{"compound": "tetragonal Au2LaCu", "space_group": "P4/mmm", "method": "ML-r2SCAN meta-GGA", "elastic stiffness C13 [GPa]": 73}
{"compound": "Y3Rh2PbFe3", "space_group": "P-62m", "method": "ML-r2SCAN meta-GGA", "colour parameter L*": 77.3}
{"compound": "melt-quenched amorphous Ir34Au5Si61 (at.%)", "method": "ML-r2SCAN meta-GGA", "remark": "a learned potential made the glass", "mean bond length ⟨d⟩ [Å]": 2.571}
{"compound": "monoclinic Sr2Co(PO4)2", "space_group": "P2_1/c", "method": "ML-r2SCAN+U", "asymptotic Curie temperature [K]": -7}
{"compound": "amorphous Hf51Al20Mg20Ta9 oxide", "method": "ML-r2SCAN+rVV10", "remark": "a learned potential made the glass", "mean bond length ⟨d⟩ [Å]": 2.034}
{"compound": "hexagonal scandium selenite", "space_group": "P6_3/m", "method": "ML-r2SCAN meta-GGA", "mh* (DOS) [m_e]": 15.1}
{"compound": "tetragonal BaCa2Mg", "space_group": "I4/mmm", "method": "ML-r2SCAN meta-GGA", "Ranganathan–Ostoja-Starzewski anisotropy index": 1.35}
{"compound": "orthorhombic Mg6SAg5", "space_group": "Cmmm", "method": "ML-r2SCAN meta-GGA", "resistivity–mean free path product along the worst axis [×10⁻¹⁶ Ω m²]": 16.8}
{"compound": "tetragonal BaNi3Mn2O8", "space_group": "P4mm", "method": "ML-r2SCAN+U and HSE06", "electronic contribution to the polarizability [Å³ per formula unit]": 24.0}
{"compound": "orthorhombic Ba2RhAg", "space_group": "Amm2", "method": "ML-r2SCAN+rVV10", "reflectivity (550 nm) [%]": 49.0}
{"compound": "rhombohedral YSnSbS", "space_group": "R3m", "method": "ML-r2SCAN+rVV10", "predicted band gap including spin-orbit coupling [eV]": 0.12}
{"compound": "cubic LiBa2TcH6", "space_group": "Fm-3m", "method": "ML-r2SCAN meta-GGA", "cohesive energy of the solid [eV/atom]": 3.09}